# Values estimated by a neural network for real and hypothetical materials

Y₂PdAuGa₄ in Amm2 | ML-r²SCAN | stiffness matrix element C13 53 GPa
Y4CaN2 in R-3m | ML-r²SCAN | stiffness matrix element C13 19 GPa
Sc₄ZnCd₇Sb₄O₂₄ in P4/mmm | ML-r²SCAN | stiffness matrix element C13 118 GPa
CaGe₇P₁₀ in P1 | ML-r²SCAN | stiffness matrix element C13 27 GPa
Ti₃NbIn₂C₂ in P3m1 | ML-r²SCAN | stiffness matrix element C13 77 GPa
Sr2CaPd3As4 in P-4m2 | ML-r²SCAN+rVV10 | stiffness matrix element C13 60 GPa
Sc₂Rh₃Sb₂ in R3m | ML-r²SCAN | stiffness matrix element C13 99 GPa
YRh₂In in I4/mmm | ML-r²SCAN | stiffness matrix element C13 114 GPa
Y6Mg5ScTa3Ru2 in Immm | ML-r²SCAN | stiffness matrix element C13 45 GPa
NaScS₂ in P3m1 | ML-r²SCAN | stiffness matrix element C13 28 GPa
Tm₄HfRh in I422 | ML-r²SCAN | stiffness matrix element C13 49 GPa
YSc₂MnFe₄Cu₃Si₄ in P3m1 | ML-r²SCAN | stiffness matrix element C13 59 GPa
La₃Rh₄Si₂ in C2/m | ML-r²SCAN | stiffness matrix element C13 84 GPa
Sr₃Ga₃N₅ in C2/c | ML-r²SCAN | stiffness matrix element C13 59 GPa
TiMn₂MoP₅ in P4mm | ML-r²SCAN | stiffness matrix element C13 83 GPa
Mg₂MoN₃ in Cmcm | ML-r²SCAN | stiffness matrix element C13 91 GPa